ML-HSE06 predicts that Li2BeSiTe4 [I-4] has a predicted least direct gap of 2.46 eV. ML-r2SCAN+U gives GaSnTaO6 [No. 163] a Poisson ratio of 0.285.